Approximate values from a learned model for known or invented materials (not simulated directly).

Crystal & Space group & Theory & Result \\
\hline
YRh$_8$P$_2$ & C2/m & ML-r²SCAN, from the Fermi surface & mean free-carrier plasma frequency ω$_{pl}$ 3.19 eV \\
1L-Bi$_2$Te$_3$ contacted by TiS$_2$ & - & ML-r²SCAN+rVV10 & work of separation without relaxation 0.26 J/m2 \\